Machine-learning estimates, not calculations

With ML-r2SCAN+rVV10, we obtain for Fm-3m LaH2(111) covered by Pm-3m VIr3(111) a work of separation of 2.91 J/m2.
Calculations on C2/m Pt3Si(110) on Ccce AuSn4(110) with ML-r2SCAN+rVV10 yield a work of separation of 2.09 J/m2.
With ML-r2SCAN+rVV10, we obtain for I4/mmm RbAgO(110) on P-3m1 CaMg2Sb2(10-11) a work of separation of 0.59 J/m2.
With ML-r2SCAN+rVV10, we obtain for Pm-3m LuMg(100) covered by Cmcm CrB(010) a work of separation of 3.37 J/m2.
Calculations on Fm-3m Au(100) covered by I4/mmm Y2BiO2(101) with ML-r2SCAN+rVV10 yield a work of separation of 1.4 J/m2.
Calculations on Fm-3m AgBr(111) covered by I4/m Ga2Te5(100) with ML-r2SCAN+rVV10 yield a work of separation of 0.46 J/m2.
With ML-r2SCAN+rVV10, we obtain for I4/mmm NbPd3(001) covered by Pnma MoGe2(100) a work of separation of 3.66 J/m2.
With ML-r2SCAN+rVV10, we obtain for P4/mmm MnGa(001) on Pnma Cr3C2(001) a work of separation of 5 J/m2.
Calculations on F-43m BP(100) covered by P6_3/mmc Mg(0001) with ML-r2SCAN+rVV10 (remark: this method failed a lab check: work of separation) yield a work of separation of 2.02 J/m2.
Calculations on Fm-3m ScS(100) covered by P6_3/mcm Ta5N6(0001) with ML-r2SCAN+rVV10 yield a work of separation of 1.46 J/m2.
Calculations on R3m InSe(0001) on P-421m BaS3(100) with ML-r2SCAN+rVV10 yield a work of separation of 0.32 J/m2.
Calculations on P4/mmm NbIr(110) on P6/mmm AlB2(10-11) with ML-r2SCAN+rVV10 yield a work of separation of 4.57 J/m2.
Calculations on Pnma Rb2ZnCl4(001) covered by I4_1md NbAs(103) with ML-r2SCAN+rVV10 (remark: this method failed a lab check: work of separation) yield a work of separation of 0.36 J/m2.
Calculations on CuZn(110) on Ti-ended Ti2SnC(0001) (211 MAX structure) with ML-r2SCAN+rVV10 (remark: this method has passed no lab check, and failed one on pairs that react) yield a work of separation of 3.8 J/m2.
Calculations on P-3m1 ZrTe2(0001) on P21/m TaSe3(10-2) with ML-r2SCAN+rVV10 yield a work of separation of 0.19 J/m2.
With ML-r2SCAN+rVV10, we obtain for Im-3m Ta(100) covered by P4/mmm TiAlN2(001) [rock salt (100)] a work of separation of 3.25 J/m2.
Calculations on the Al3Sc(111)/Si2N2O(010) interface with ML-r2SCAN+rVV10 (remark: this method failed its lab check) yield a work of separation of 2.08 J/m2.
Calculations on Pnma Ca3AsN(100) covered by Pnma Co2Si(100) with ML-r2SCAN+rVV10 (remark: this method failed a lab check: work of separation) yield a work of separation of 2.07 J/m2.
With ML-r2SCAN+rVV10, we obtain for P2_13 PtAl(100) covered by Pm-3m ErMg(100) a work of separation of 3.1 J/m2.
Calculations on Fm-3m Cs2SnCl6(111) covered by P6_3mc Ru7B3(0001) with ML-r2SCAN+rVV10 (remark: this method failed a lab check: work of separation) yield a work of separation of 1.42 J/m2.
Calculations on Cmcm HfTe5(010) on P6/mmm YGa2(11-20) with ML-r2SCAN+rVV10 yield a work of separation of 1.06 J/m2.
Calculations on Pnma CaZrO3(100) covered by I4/mmm Li2CN2(101) with ML-r2SCAN+rVV10 yield a work of separation of 0.81 J/m2.
With ML-r2SCAN+rVV10, we obtain for P4/mmm FePd(001) covered by I4_1md NbP(103) a work of separation of 4.07 J/m2.
Calculations on Fm-3m KBr(110) covered by F-43m GaAs(110) with ML-r2SCAN+rVV10 yield a work of separation of 0.25 J/m2.
Calculations on Cc Cu2SiS3(010) covered by Pm-3n Nb3Au(110) with ML-r2SCAN+rVV10 (remark: this method failed a lab check: work of separation) yield a work of separation of 2.92 J/m2.
Calculations on Ibam SiS2(100) covered by Fm-3m Cu(111) with ML-r2SCAN+rVV10 (remark: this method failed a lab check: work of separation) yield a work of separation of 0.36 J/m2.
Calculations on Pnnm RuSb2(010) covered by Pnma BiCuS2(001) with ML-r2SCAN+rVV10 yield a work of separation of 0.47 J/m2.
With ML-r2SCAN+rVV10, we obtain for P6_3/mmc Ho(0001) covered by Pm-3n V3Si(111) a work of separation of 3.38 J/m2.
Calculations on Pm-3m AuZn(100) covered by P4_2/mnm RuO2(110) with ML-r2SCAN+rVV10 yield a work of separation of 2.68 J/m2.
Calculations on P4/nmm CaHBr(001) covered by P-6m2 MoP(0001) with ML-r2SCAN+rVV10 (remark: this method failed a lab check: work of separation) yield a work of separation of 0.5 J/m2.
Calculations on Pm-3m Cu3Au(100) covered by P4/mmm FePd(001) with ML-r2SCAN+rVV10 yield a work of separation of 4.53 J/m2.
Calculations on Fm-3m AgCl(110) on P4/nmm WO3(001) with ML-r2SCAN+rVV10 yield a work of separation of 0.42 J/m2.